According to ML-DFT-r2SCAN, the α-FeSi2/aluminum nitride (10-10) metal-semiconductor junction has an interfacial energy σ of 2.41 J/m².
At the ML-DFT-r2SCAN level, the Y2Au/Cd2SeTe(110) metal-semiconductor junction shows an interfacial energy σ of -1.52 J/m².
According to ML-DFT-r2SCAN, Yb on AlGaAs2(110) has an interfacial energy σ of -2.21 J/m².
According to ML-DFT-r2SCAN, the Pt3Te4/c-BN(110) metal-semiconductor junction has an interfacial energy σ of 3.40 J/m².
At the ML-DFT-r2SCAN level, the zirconium digermanide/AlGaN2(10-10) metal-semiconductor junction shows an interfacial energy σ of 0.94 J/m².
At the ML-DFT-r2SCAN level, CaAl2 on BeTe(110) shows an interfacial energy σ of -0.43 J/m².
At the ML-DFT-r2SCAN level, the MgCu2/aluminum antimonide (001) metal-semiconductor junction shows an interfacial energy σ of 0.58 J/m².
At the ML-DFT-r2SCAN level, the titanium hydride/diamond(110) metal-semiconductor junction shows an interfacial energy σ of 3.03 J/m².
At the ML-DFT-r2SCAN level, the LaIr5/CdZnTe2(001) metal-semiconductor junction shows an interfacial energy σ of -0.45 J/m².
According to ML-DFT-r2SCAN, Co2Si on GaSb(110) has an interfacial energy σ of 1.39 J/m².
According to ML-DFT-r2SCAN, PdAs2 on AlP(001) has an interfacial energy σ of 1.02 J/m².
At the ML-DFT-r2SCAN level, the YGa6/N-terminated diamond(110) metal-semiconductor junction shows an interfacial energy σ of 4.66 J/m².
According to ML-DFT-r2SCAN, the palladium/diamond(110) metal-semiconductor junction has an interfacial energy σ of 3.78 J/m².
At the ML-DFT-r2SCAN level, the platinum ditelluride/α-Ga2O3(11-20) metal-semiconductor junction shows an interfacial energy σ of 1.21 J/m².
At the ML-DFT-r2SCAN level, the Ti2AlN/aluminum antimonide (110) metal-semiconductor junction shows an interfacial energy σ of 0.44 J/m².
According to ML-DFT-r2SCAN, the iridium monosilicide/beryllium telluride (001) metal-semiconductor junction has an interfacial energy σ of 1.62 J/m².
At the ML-DFT-r2SCAN level, the ScNi2Ga/c-BN(110) metal-semiconductor junction shows an interfacial energy σ of 2.95 J/m².
At the ML-DFT-r2SCAN level, the TiIr3/indium arsenide (100) metal-semiconductor junction shows an interfacial energy σ of 1.01 J/m².
According to ML-DFT-r2SCAN, the ZrCr2/aluminum nitride (000-1) metal-semiconductor junction has an interfacial energy σ of 1.74 J/m².
According to ML-DFT-r2SCAN, ScNi on Si(001) has an interfacial energy σ of -0.58 J/m².
According to ML-DFT-r2SCAN, the CaAu5/silicon(100) metal-semiconductor junction has an interfacial energy σ of 0.30 J/m².
According to ML-DFT-r2SCAN, the ErZn12/InAlAs2(001) metal-semiconductor junction has an interfacial energy σ of 0.55 J/m².
According to ML-DFT-r2SCAN, the dicalcium nitride/6H-SiC(0001) metal-semiconductor junction has an interfacial energy σ of 1.15 J/m².
According to ML-DFT-r2SCAN, the nickel antimonide/zinc oxide (10-10) metal-semiconductor junction has an interfacial energy σ of 1.22 J/m².
According to ML-DFT-r2SCAN, the Ti5Ge3/diamond(110) metal-semiconductor junction has an interfacial energy σ of 3.25 J/m².
At the ML-DFT-r2SCAN level, the vanadium/germanium(111) metal-semiconductor junction shows an interfacial energy σ of 0.20 J/m².
At the ML-DFT-r2SCAN level, the IrGa/α-Ga2O3(0001) metal-semiconductor junction shows an interfacial energy σ of 1.09 J/m².
According to ML-DFT-r2SCAN, the Y2In/silicon(110) metal-semiconductor junction, with interfacial Sr has an interfacial energy σ of -0.34 J/m².
According to ML-DFT-r2SCAN, the tungsten diboride/zinc selenide (001) metal-semiconductor junction has an interfacial energy σ of 1.80 J/m².
According to ML-DFT-r2SCAN, AuZn on AlN(10-10) has an interfacial energy σ of 1.66 J/m².
At the ML-DFT-r2SCAN level, the VNi3/Cd2SeTe(001) metal-semiconductor junction shows an interfacial energy σ of 1.10 J/m².
At the ML-DFT-r2SCAN level, the tungsten/4H-SiC(0001) metal-semiconductor junction shows an interfacial energy σ of 2.52 J/m².